Within ML-r2SCAN+rVV10, a-Ge0.14Te0.3S0.56 (remark: a learned potential made the glass) is found to have a formation energy of -0.04 eV/atom.

Within ML-r²SCAN, Co0.77Hf0.21Ta0.02 amorphous alloy (remark: a learned potential made the glass) is found to have a formation energy of -0.06 eV/atom.

a-Te0.64Zr0.31La0.05O1.975 was studied in ML-r2SCAN+rVV10 (remark: a learned potential made the glass), where its formation energy equals -2.01 eV/atom.

a-Ti0.4Te0.39Ta0.15Nb0.06O2.105 was studied in ML-r2SCAN+rVV10 (remark: a learned potential made the glass), where its formation energy equals -2.39 eV/atom.